Properties predicted by machine learning (not first-principles results):

ML-r2SCAN meta-GGA gives La4CS3 in Cmmm a predicted E_g of 0.00 eV.
ML-r2SCAN meta-GGA predicts that AlW4Se8 in F-43m has a predicted E_g of 0.24 eV.